{"formula": "PbBi2Se4", "sg": "R-3m", "case": "Se and Bi on each other's sites, charge: 0", "xc": "ML-r2SCAN", "formation energy of a close antisite pair [eV]": 2.4}
{"formula": "Nd5Y15Bi8O48", "sg": "P3m1", "case": "Bi and Y on each other's sites, charge: 0", "xc": "ML-r2SCAN", "formation energy of a close antisite pair [eV]": 0.1}
{"formula": "Mn3Si5", "sg": "Cmmm", "case": "Mn and Si on each other's sites, charge: 0", "xc": "ML-r2SCAN", "formation energy of a close antisite pair [eV]": 3.0}
{"formula": "Ac3Ga2RhO9", "sg": "P-3m1", "case": "Ga and Rh on each other's sites, charge: 0", "xc": "ML-r2SCAN", "formation energy of a close antisite pair [eV]": 0.0}
{"formula": "Y5ZnTe4", "sg": "I4/m", "case": "Y and Zn on each other's sites, charge: 0", "xc": "ML-r2SCAN", "formation energy of a close antisite pair [eV]": 3.7}
{"formula": "Ba4Cd", "sg": "I4/mmm", "case": "Ba and Cd on each other's sites, charge: 0", "xc": "ML-r2SCAN", "formation energy of a close antisite pair [eV]": 1.0}
{"formula": "Ag3Co", "sg": "P4/mmm", "case": "Co and Ag on each other's sites, charge: 0", "xc": "ML-r2SCAN", "formation energy of a close antisite pair [eV]": 0.3}
{"formula": "CoN", "sg": "Fm-3m", "case": "Co and N on each other's sites, charge: 0", "xc": "ML-r2SCAN", "formation energy of a close antisite pair [eV]": 8.5}
{"formula": "Y3Sr3Ga8", "sg": "Immm", "case": "Sr and Ga on each other's sites, charge: 0", "xc": "ML-r2SCAN", "formation energy of a close antisite pair [eV]": 2.5}
{"formula": "CaSn2Bi2", "sg": "R-3m", "case": "Sn and Ca on each other's sites, charge: 0", "xc": "ML-r2SCAN+rVV10", "formation energy of a close antisite pair [eV]": 0.8}
{"formula": "BaLa2Cu2", "sg": "I4/mmm", "case": "La and Cu on each other's sites, charge: 0", "xc": "ML-r2SCAN", "formation energy of a close antisite pair [eV]": 2.1}
{"formula": "AcZn2", "sg": "P63/mmc", "case": "Ac and Zn on each other's sites, charge: 0", "xc": "ML-r2SCAN", "formation energy of a close antisite pair [eV]": 2.1}
{"formula": "Ra6Hf5TiO18", "sg": "C2/m", "case": "Ra and Hf on each other's sites, charge: 0", "xc": "ML-r2SCAN", "formation energy of a close antisite pair [eV]": 5.5}
{"formula": "Hf3TaSb4", "sg": "R3", "case": "Ta and Hf on each other's sites, charge: 0", "xc": "ML-r2SCAN", "formation energy of a close antisite pair [eV]": 0.3}
{"formula": "GeAs", "sg": "Fm-3m", "case": "As and Ge on each other's sites, charge: 0", "xc": "ML-r2SCAN", "formation energy of a close antisite pair [eV]": 0.5}
{"formula": "ScIn3C4", "sg": "Pm-3m", "case": "Sc and In on each other's sites, charge: 0", "xc": "ML-r2SCAN", "formation energy of a close antisite pair [eV]": -0.1}